| crystal | theory | remark | work of separation [J m⁻²] |
|---|---|---|---|
| hexagonal Si3N4(10-10)/γ-Ca2GeO4(100) interface | ML-r2SCAN+rVV10 | this method failed a lab check | 2.30 |
| D019 Ti3Al(0001)/cubic Ge(100) interface, coincidence cell 2 | ML-r2SCAN+rVV10 | this method failed a lab check | 2.92 |
| orthorhombic ZrTe5(021)/monoclinic Hf2Te(001) interface | ML-r2SCAN+rVV10 | this method failed a lab check | 0.83 |
| cubic BAs(110)/orthorhombic Ti3B4(001) interface | ML-r2SCAN+rVV10 | this method failed a lab check | 2.82 |
| Immm Na2PtO2(001) on Im-3m V(100) | ML-r2SCAN+rVV10 | this method failed a lab check | 2.09 |
| B1 KF(100)/B1 HoN(100) interface | ML-r2SCAN+rVV10 | this method failed a lab check | 0.47 |
| body-centered cubic Mo(100)/hexagonal CdSe(0001)A interface | ML-r2SCAN+rVV10 | this method failed a lab check | 2.16 |
| tetragonal Nb4N5(001)/cubic BeSe(110) interface | ML-r2SCAN+rVV10 | this method failed a lab check | 0.68 |
| orthorhombic InPO4(011)/scheelite-type SrZnF4(001) interface | ML-r2SCAN+rVV10 | this method failed a lab check | 1.04 |
| body-centered cubic Na(110)/bixbyite Lu2O3(100) interface | ML-r2SCAN+rVV10 | this method failed a lab check | 1.24 |
| B35 CoSn(20-21)/tetragonal PbTiO3(100) interface | ML-r2SCAN+rVV10 | this method failed a lab check | 1.15 |
| monoclinic ScAl3N4(010) [wurtzite (11-20)]/cubic CdSe(110) interface | ML-r2SCAN+rVV10 | this method failed a lab check | 0.76 |
| tetragonal Sr2ZnN2(110)/tetragonal CuGaS2(110) interface, coincidence cell 3 | ML-r2SCAN+rVV10 | this method failed a lab check | 1.26 |
| tetragonal TiSb2(101)/tetragonal AlInAs2(100) [zincblende (110)] interface | ML-r2SCAN+rVV10 | this method failed a lab check | 1.00 |
| face-centered cubic Al(111)/cubic VH2(110) interface | ML-r2SCAN+rVV10 | this method failed a lab check | 2.25 |
| hexagonal Co(0001)/ε-GaSe(0001) interface | ML-r2SCAN+rVV10 | this method failed a lab check | 0.75 |
| NaCl-type GdSb(100)/hexagonal Si3N4(0001) interface | ML-r2SCAN+rVV10 | this method failed a lab check | 1.83 |
| cubic HfN(100)/hexagonal Na3As(0001) interface | ML-r2SCAN+rVV10 | this method failed a lab check | 0.61 |
| cubic InAs(110)/B3 BeTe(110) interface | ML-r2SCAN+rVV10 | this method failed a lab check | 0.87 |
| Td-TaIrTe4(001)/cubic MgAl2O4(100) interface | ML-r2SCAN+rVV10 | this method failed a lab check | 0.42 |
| Pbcn W2C(101) on Cmcm BaZnOS(001) | ML-r2SCAN+rVV10 | this method failed a lab check | 1.98 |
| Fm-3m TiN(100) on F-43m TiCoBi(100) | ML-r2SCAN+rVV10 | this method failed a lab check | 2.00 |
| orthorhombic TiSi(210)/TiAl3-type NbGa3(001) interface | ML-r2SCAN+rVV10 | this method failed a lab check | 2.75 |
| cubic ZrIr3(100)/orthorhombic Ag2SO4(011) interface | ML-r2SCAN+rVV10 | this method failed a lab check | 2.10 |
| I41md NbAs(001) on Pm-3m LaZn(110) | ML-r2SCAN+rVV10 | this method failed a lab check | 3.14 |
| β-Co(111)/orthorhombic ZrGe2(001) interface | ML-r2SCAN+rVV10 | this method failed a lab check | 3.19 |
| B1 LuN(100)/cubic KCl(100) interface, coincidence cell 2 | ML-r2SCAN+rVV10 | this method failed a lab check | 0.38 |
| tetragonal Ga2AsP(100) [zincblende (110)]/tetragonal TlInTe2(110) interface | ML-r2SCAN+rVV10 | this method failed a lab check | 0.34 |
| tetragonal CaHI(001)/K2NiF4-type Ba2ZrS4(001) interface | ML-r2SCAN+rVV10 | this method failed a lab check | 0.28 |
| cubic TaC(100)/α-Co2Si(101) interface, coincidence cell 4 | ML-r2SCAN+rVV10 | this method failed a lab check | 3.51 |
| cubic ZnAl2O4(110)/cubic BaSnO3(110) interface | ML-r2SCAN+rVV10 | this method failed a lab check | 3.08 |
| L12 VRh3(110)/tetragonal PdSe(001) interface | ML-r2SCAN+rVV10 | this method failed a lab check | 3.09 |